| Formula | Symmetry | Case | Functional | Remark | Result |
|---|---|---|---|---|---|
| Cs$_2$GeS$_3$ | C2/m, no. 12 | - | ML-HSE06 with spin-orbit coupling | - | predicted band gap 3.5 eV |
| two-layer NiAl$_2$Te$_4$ | - | - | ML-r²SCAN+rVV10 | this method failed a lab check | work of separation 0.26 J/m² |
| C$_6$H$_{12}$N$_2$O$_5$S | P-1, no. 2 | - | ML-DFT-HSE06 | - | predicted band gap 5.1 eV |
| Ca2Pd2Pt | Immm | (010) surface | ML-DFT-r2SCAN | - | surface energy 1.1 J/m² |
| BaSr3O4 | Cmmm | N on O's site | ML-r²SCAN with HSE06 band edges | further charges may be stable | transition level above valence band (+1/0) 1.0 eV |
| RhIn/Ga$_2$AsSb (001) Schottky contact | - | - | ML-DFT-r2SCAN | - | interface energy 0.6 J/m² |
| Sr$_2$Bi$_2$O$_5$ (strontium bismuth oxide) | R-3, no. 148 | - | ML-DFT-HSE06 | - | electronic permittivity 4.0 |
| MgMoO$_4$ (magnesium molybdenum oxide) | P2/c, no. 13 | Mo_Mg + Mg_Mo antisite pair, charge: 0 | ML-r²SCAN+U | - | energy to exchange two nearby atoms 3.4 eV |
| Sc5MgTe5 | C2/m | - | ML-r²SCAN+rVV10 | - | formation energy -1.2 eV per atom |
| AlGe3Ru5Rh15 | P4/nmm | - | ML-DFT-PBEsol | - | resistivity at 300 K 30 μΩ cm |
| two-layer VCl$_3$ | - | - | ML-r²SCAN+rVV10 | this method failed a lab check | work of separation 0.20 J/m² |
| CaSb$_2$O$_6$ | P-3m1, no. 164 | - | ML-DFT-r2SCAN | - | hole mass 4 m_e |
| cubic TiN (100) contact to t-ZrO$_2$ (001) | - | - | ML-r²SCAN+rVV10 with HSE06 band edges | this method failed a lab check | electron barrier 0.9 eV |
| (2 1 0) Tm$_2$ScTe$_3$Ir$_3$ surface | F-43m, no. 216 | - | ML-r²SCAN+rVV10 | - | surface energy 1.4 J/m² |
| amorphous In44Nb25Zn17Hf14 oxide | - | - | ML-r²SCAN+rVV10 | a learned potential made the glass | formation energy -2.4 eV/atom |
| Ta$_2$Te$_3$ (tantalum telluride) | R-3m, no. 166 | - | ML-DFT-r2SCAN | - | predicted band gap 0.0 eV |
| (10-11) intermetallic Sr$_{12}$GaAu$_6$ surface | R-3, no. 148 | - | ML-DFT-r2SCAN | - | work function 2.7 eV |
| Cd$_2$CaAlSb$_3$ (cadmium calcium aluminum antimonide) | P-1, no. 2 | lanthanum on the calcium site (La$_\text{Ca}$), in the growth regime where the defect forms most readily | ML-r²SCAN with HSE06 band edges | further charges may be stable | formation energy with Fermi level in mid gap 0.5 eV |
| MnFe2Al3 | Cmmm | (131) surface | ML-DFT-r2SCAN | - | adsorption energy of HCOO by r2SCAN -2.2 eV |
| rhombohedral InSe (0001) deposited on hexagonal ZnS (10-10) | - | - | ML-r²SCAN+rVV10 with HSE06 band edges | - | valence offset (film less substrate) 0.6 eV |
| (1 1 0) Mg$_3$GeGa$_3$ surface | C2/m, no. 12 | - | ML-DFT-r2SCAN | - | surface energy 0.7 J/m² |
| HfTiTaRuCN$_3$ | R3m, no. 160 | - | ML-DFT-r2SCAN | - | formation energy -1.2 eV per atom |
| cubic CoGa (110) on a cubic GeTe (110) substrate | - | - | ML-r²SCAN+rVV10 | this method failed a lab check | work of separation 1.6 J/m² |
| Zr3In on diamond(111) | - | - | ML-DFT-r2SCAN | - | interface energy 2.2 J/m² |